Surrogate-model predictions

| crystal | functional | remark | work of separation W_sep [J/m^2] |
|---|---|---|---|
| Co2FeGa(100) grown on InGaP2(100) [zincblende (110)] | estimated r2SCAN+rVV10 | this method failed a lab check: work of separation | 2.59 |
| PaN(111) grown on Tb(10-10) | estimated r2SCAN+rVV10 | - | 3.09 |
| Ru(0001) grown on BaSiF6(11-20) | estimated r2SCAN+rVV10 | this method failed a lab check: work of separation | 0.41 |
| Ti3AlN(100) grown on NiSi(001) | estimated r2SCAN+rVV10 | - | 3.39 |
| Ir(001) bonded to Zr-terminated ZrB2(0001) | estimated r2SCAN+rVV10 | this method has passed no lab check, and failed one on pairs that react | 6.74 |
| Pd13Te3(111) grown on NbB2(0001) | estimated r2SCAN+rVV10 | - | 4.43 |
| ThN(100) grown on NdSe2(100) | estimated r2SCAN+rVV10 | this method failed a lab check: work of separation | 1.51 |
| InNbO4(110) grown on NaInS2(10-14) | estimated r2SCAN+rVV10 | - | 0.91 |
| Ir2P(111) grown on GdAlO3(110) | estimated r2SCAN+rVV10 | this method failed a lab check: work of separation | 1.21 |
| Li(110) grown on Nb5Si3(101) | estimated r2SCAN+rVV10 | - | 1.99 |
| Sr(001) bonded to Y2Si2O7(110) | estimated r2SCAN+rVV10 | this method failed a lab check: a work of adhesion's change between two substrates | 0.82 |
| Pm-3m ScPt(111) on Pm-3m ThTe(111) | estimated r2SCAN+rVV10 | - | 2.83 |